Ti(0001)/sinoite-type Si2N2O(010) interface; ML-r2SCAN+rVV10 (remark: this method failed a lab check); ideal work of separation (W_sep) 3.64 J/m²
Au(001)/shcherbinaite-type V2O5(001) interface; ML-r2SCAN+rVV10 (remark: this method failed a lab check); ideal work of separation (W_sep) 0.56 J/m²
Ag(001)/rock salt-type TiC(110) interface; ML-r2SCAN+rVV10 (remark: this method failed a lab check); ideal work of separation (W_sep) 2.37 J/m²
Cr(110)/CuAl2-type W2B(101) interface; ML-r2SCAN+rVV10 (remark: this method failed a lab check); ideal work of separation (W_sep) 4.82 J/m²
TiN(001)/CrB-type TaB(101) interface; ML-r2SCAN+rVV10 (remark: this method failed a lab check); ideal work of separation (W_sep) 2.51 J/m²
NiAl(110)/SiC(110) (zinc blende type) interface; ML-r2SCAN+rVV10 (remark: this method failed a lab check); ideal work of separation (W_sep) 2.83 J/m²
Fe(110)/C40-type TaSi2(10−11) interface; ML-r2SCAN+rVV10 (remark: this method failed a lab check); ideal work of separation (W_sep) 4.01 J/m²
Ni(001)/rhombohedral trifluoride-type AlF3(10−10) interface; ML-r2SCAN+rVV10 (remark: this method failed a lab check); ideal work of separation (W_sep) 0.34 J/m²
Ir(111)/anti-rutile-type Ti2N(101) interface; ML-r2SCAN+rVV10 (remark: this method failed a lab check); ideal work of separation (W_sep) 4.34 J/m²
K(110)/calcite-type MgCO3(10−14) interface; ML-r2SCAN+rVV10 (remark: this method failed a lab check); ideal work of separation (W_sep) 0.27 J/m²
Cu3Au(111)/X2 oxyorthosilicate-type Y2SiO5(001) interface; ML-r2SCAN+rVV10 (remark: this method failed a lab check); ideal work of separation (W_sep) 0.91 J/m²
Zn(0001) on OsO2(110) (rutile structure); ML-r2SCAN+rVV10 (remark: this method failed a lab check); ideal work of separation (W_sep) 1.69 J/m²
Fe(110)/CrB-type NbB(010) interface; ML-r2SCAN+rVV10 (remark: this method failed a lab check); ideal work of separation (W_sep) 4.49 J/m²
CoAl(110)/MnP-type NiSi(210) interface; ML-r2SCAN+rVV10 (remark: this method failed a lab check); ideal work of separation (W_sep) 3.28 J/m²
Rh(001)/wurtzite-type ZnO(11−20) interface; ML-r2SCAN+rVV10 (remark: this method failed a lab check); ideal work of separation (W_sep) 1.94 J/m²
Re(0001)/SiC(110) (zinc blende type) interface; ML-r2SCAN+rVV10 (remark: this method failed a lab check); ideal work of separation (W_sep) 3.95 J/m²
CuAu(101)/Al-terminated 211 MAX-type Ta2AlC(0001) interface; ML-r2SCAN+rVV10 (remark: this method failed a lab check); ideal work of separation (W_sep) 3.29 J/m²
Ca(111)/S-terminated 211 MAX-type Ti2SC(0001) interface; ML-r2SCAN+rVV10 (remark: this method failed a lab check); ideal work of separation (W_sep) 2.53 J/m²
CuAu(101)/Li-terminated γ-LiAlO2-type LiAlO2(101) interface; ML-r2SCAN+rVV10 (remark: this method failed a lab check); ideal work of separation (W_sep) 0.64 J/m²
Cr(110)/fluorite-type CeO2(110) interface; ML-r2SCAN+rVV10 (remark: this method failed a lab check); ideal work of separation (W_sep) 2.49 J/m²
Ni(001)/C(0001) (graphite type) interface; ML-r2SCAN+rVV10 (remark: this method failed a lab check); ideal work of separation (W_sep) 0.72 J/m²
Ir(111)/TiAl-terminated antiperovskite-type Ti3AlC(001) interface; ML-r2SCAN+rVV10 (remark: this method failed a lab check); ideal work of separation (W_sep) 4.90 J/m²
Cu(001) on LaOCl(001) (matlockite structure); ML-r2SCAN+rVV10 (remark: this method failed a lab check); ideal work of separation (W_sep) 0.49 J/m²
Mo(110) on La2SiO5(−101) (X1 oxyorthosilicate structure); ML-r2SCAN+rVV10 (remark: this method failed a lab check); ideal work of separation (W_sep) 1.38 J/m²